Machine-learning estimates, not calculations

| Crystal | Space group | Case | Theory | Remark | Result |
|---|---|---|---|---|---|
| bulk 2H-MoS2 | - | substitutional Ta on the Mo site adjacent to one Be atom in place of a host Mo atom | ML-predicted HSE06 | shallow levels aren't counted | E_C − ε(-1/-2) 0.68 eV |
| θ-Al2O3 | C2/m | nearest-neighbor pair of an Al interstitial and C on the O site | ML-estimated HSE06 | shallow levels aren't counted | charge transition level (+6/+5) below the conduction band minimum 5.96 eV |
| polar orthorhombic HfO2 | - | S occupying one O site and Ta on the Hf sublattice on neighbouring sites | ML-estimated HSE06 | shallow levels aren't counted | transition level below conduction band (+5/+3) 4.8 eV |
| 4H-SiC | - | Bi on the C sublattice as a nearest neighbour of a single O atom replacing C | ML-estimated HSE06 | shallow levels aren't counted | CBM-referenced depth of ε(+1/0) 0.48 eV |